Surrogate-model predictions

formula & symmetry & system & functional & remark & result \\
\hline
4H-SiC & No. 186 & beryllium substitutional on carbon neighboring a magnesium substitutional on silicon & surrogate hybrid DFT (HSE06) & shallow levels aren't counted & (2-/3-) triple acceptor level above the valence band 2.56 eV \\
monoclinic ZrO2 & P21/c & Ca on Zr's site next to W on Zr's site & ML-estimated hybrid DFT (HSE06) & shallow levels aren't counted & (-/2-) double acceptor level above the valence band 3.97 eV \\
HfO2 & Pca21 & Li on Hf's site next to Li on Hf's site & estimated hybrid DFT (HSE06) & - & E_bind (n-type limit, EF = Ec, positive if bound) -1.23 eV \\
α-Al2O3 & No. 167 & beryllium substitutional on aluminum neighboring the fluorine interstitial & estimated hybrid DFT (HSE06) & - & E_bind (neutral pair from neutral constituents, positive if bound) 1.38 eV \\
diamond cubic Si & - & hydrogen interstitial neighboring the potassium interstitial & ML-predicted hybrid DFT (HSE06) & - & E_bind (p-type limit, EF = Ev, positive if bound) -0.25 eV \\
monoclinic Ga2O3 & - & chlorine substitutional on oxygen neighboring the lithium interstitial & estimated hybrid DFT (HSE06) & - & E_bind (neutral pair from neutral constituents, positive if bound) -0.35 eV \\